Machine-learning estimates, not calculations

alpha-aluminium oxide, As–Y complex (As_Al–Y_Al) / ML-hybrid DFT (HSE06) / E_bind (positive if bound) for As_Al⁰ + Y_Al⁰ ⇌ (As_Al–Y_Al)⁰ 0.22 eV
diamond cubic elemental silicon, C–Si complex (C_Si–Si_i) / ML-hybrid DFT (HSE06) / E_bind (positive if bound) for C_Si⁰ + Si_i¹⁻ ⇌ (C_Si–Si_i)¹⁻ 1.48 eV
HfO2 (hafnium dioxide) (#29), F–K complex (F_O–K_i) / ML-hybrid DFT (HSE06) / E_bind (positive if bound) for F_O¹⁺ + K_i¹⁺ ⇌ (F_O–K_i)²⁺ -0.08 eV
baddeleyite (zirconium oxide), B–F complex (B_Zr–F_i) / estimated hybrid DFT (HSE06) / E_bind (positive if bound) for B_Zr¹⁻ + F_i¹⁻ ⇌ (B_Zr–F_i)²⁻ 0.42 eV
beta-gallia (#12), Si–Co complex (Si_Ga–Co_i) / surrogate hybrid DFT (HSE06) / E_bind (positive if bound) for neutral defects -0.46 eV
4H-SiC (P63mc), Al on Si's site next to F on C's site / ML-hybrid DFT (HSE06) / E_bind (positive if bound) for Al_Si¹⁻ + F_C³⁺ ⇌ (Al_Si–F_C)²⁺ 2.29 eV
α-quartz silicon(IV) oxide (#154), P–S complex (P_Si–S_O) / surrogate hybrid DFT (HSE06) / E_bind (positive if bound) for Fermi level in the middle of the gap 0.24 eV
α-quartz germanium oxide (#152), Al–Cl complex (Al_Ge–Cl_O) / ML-estimated hybrid DFT (HSE06) / E_bind (positive if bound) for Al_Ge⁰ + Cl_O¹⁺ ⇌ (Al_Ge–Cl_O)¹⁺ 0.56 eV
HfZrO4 (hafnium zirconate) (#7), B–Co complex (B_Hf–Co_i), ordered arrangement of the alloy atoms / ML-estimated hybrid DFT (HSE06) / E_bind (positive if bound) for Fermi level in the middle of the gap 1.81 eV
h-BN (P63/mmc), As on N's site next to interstitial K / estimated hybrid DFT (HSE06) / E_bind (positive if bound) for As_N⁰ + K_i⁰ ⇌ (As_N–K_i)⁰ 1.55 eV
sinoite (disilicon dinitride oxide), Li–Sr complex (Li_Si–Sr_Si) / surrogate hybrid DFT (HSE06) / E_bind (positive if bound) for Li_Si²⁻ + Sr_Si²⁻ ⇌ (Li_Si–Sr_Si)⁴⁻ -1.05 eV
rutile (titanium(IV) oxide), F–Na complex (F_O–Na_Ti) / ML-predicted hybrid DFT (HSE06) / E_bind (positive if bound) for F_O¹⁺ + Na_Ti³⁻ ⇌ (F_O–Na_Ti)²⁻ 0.35 eV
C (carbon) (#227), N–Pt complex (N_C–Pt_C) / ML-predicted hybrid DFT (HSE06) / E_bind (positive if bound) for N_C¹⁺ + Pt_C⁰ ⇌ (N_C–Pt_C)¹⁺ 2.18 eV
wurtzite gallium mononitride (#186), Be–Na complex (Be_Ga–Na_Ga) / estimated hybrid DFT (HSE06) / E_bind (positive if bound) for Be_Ga¹⁻ + Na_Ga⁰ ⇌ (Be_Ga–Na_Ga)¹⁻ 0.69 eV
2H-tungsten(IV) sulfide, Ni–Cl complex (Ni_W–Cl_i) / estimated hybrid DFT (HSE06) / E_bind (positive if bound) for Ni_W¹⁻ + Cl_i⁰ ⇌ (Ni_W–Cl_i)¹⁻ 1.44 eV
rhombohedral lanthanum aluminum oxide, Br–vacancy complex (Br_O–V_Al) / ML-estimated hybrid DFT (HSE06) / E_bind (positive if bound) for Br_O¹⁺ + V_Al³⁻ ⇌ (Br_O–V_Al)²⁻ 1.86 eV
cubic indium sesquioxide, Y–Zr complex (Y_In–Zr_In) / surrogate hybrid DFT (HSE06) / E_bind (positive if bound) for Y_In⁰ + Zr_In¹⁺ ⇌ (Y_In–Zr_In)¹⁺ 0.07 eV
zinc-blende ZnTe, Al–Ca complex (Al_Zn–Ca_Zn) / surrogate hybrid DFT (HSE06) / E_bind (positive if bound) for neutral defects 0.09 eV
zinc-blende aluminium arsenide, F–Ga complex (F_As–Ga_As) / estimated hybrid DFT (HSE06) / E_bind (positive if bound) for Fermi level in the middle of the gap 1.3 eV
cubic zinc monoselenide, W–H complex (W_Zn–H_i) / ML-hybrid DFT (HSE06) / E_bind (positive if bound) for W_Zn²⁺ + H_i¹⁺ ⇌ (W_Zn–H_i)³⁺ -0.68 eV
zinc-blende indium monophosphide (#216), S–Cu complex (S_P–Cu_i) / estimated hybrid DFT (HSE06) / E_bind (positive if bound) for neutral defects -0.28 eV
zinc-blende gallium monophosphide (#216), vacancy–Be complex (V_P–Be_i) / ML-estimated hybrid DFT (HSE06) / E_bind (positive if bound) for V_P¹⁻ + Be_i⁰ ⇌ (V_P–Be_i)¹⁻ 2.04 eV
CuAu-I ordered InGaAs2 (P-4m2), Si on Ga's site next to Ta on In's site, an ordered alloy / ML-estimated hybrid DFT (HSE06) / E_bind (positive if bound) for Si_Ga¹⁺ + Ta_In¹⁺ ⇌ (Si_Ga–Ta_In)²⁺ -0.25 eV
hafnon (hafnium(IV) silicate), Ga–Zr complex (Ga_Hf–Zr_Hf) / estimated hybrid DFT (HSE06) / E_bind (positive if bound) for Ga_Hf³⁻ + Zr_Hf¹⁻ ⇌ (Ga_Hf–Zr_Hf)⁴⁻ -0.7 eV